Task: estimate the ML-r²SCAN+rVV10 with HSE06 band edges result for Si(110) covered by PdS$_2$(001).
Answer: valence band offset (PdS$_2$ relative to Si) 0.32 eV

Task: estimate the ML-hybrid DFT (HSE06) result for Cs$_2$Mn$_6$GeS$_5$ (space group Fmm2, orthorhombic).
Answer: estimated E$_{gap}$ 1.97 eV